| Compound | Functional | Remark | Electron barrier height [eV] |
|---|---|---|---|
| monolayer α-In2Se3 (octahedral In down) on Ru(10-11) | ML-r²SCAN+rVV10 with HSE06 band edges | this method failed a lab check | -0.09 |